## Ba2 P4 Si1 (I-42d, No. 122), temperature: 300
ML-DFT (r2SCAN) results
κ_L (avg., isotopically pure, 300 K, r2SCAN-BTE): 1.8 W/(m·K)

## TaTi4GeC3 (Pn-3)
ML-DFT-PBEsol results
formation energy per atom: -0.8 eV/atom

## Pt1 S4 Sn1 (C2/m, No. 12)
ML-hybrid DFT (HSE06) results
ion-clamped dielectric constant: 9

## Pd3 Rh8(001) slab (C2/m, No. 12)
ML-DFT (r2SCAN) results
r2SCAN-calculated hydrogen adsorption energy ΔE_H: -0.5 eV

## single-layer MoTe2 contacted by TiS2
ML-r²SCAN+rVV10 results
unrelaxed interfacial cleavage energy: 0.3 J/m^2

## amorphous As36Al26La38
ML-DFT (r2SCAN) results
remark: a learned potential made the glass
low-frequency dielectric constant: 21

## trigonal BaMg2As2(0001)/zinc-blende AlSb(100) junction
ML-r²SCAN+rVV10 with HSE06 band edges results
VBO (BaMg2As2 relative to AlSb): -0.5 eV

## monoclinic TaON(100)/palmierite-type Ba3P2O8(0001) junction
ML-r²SCAN+rVV10 with HSE06 band edges results
VBO (TaON relative to Ba3P2O8): -1.8 eV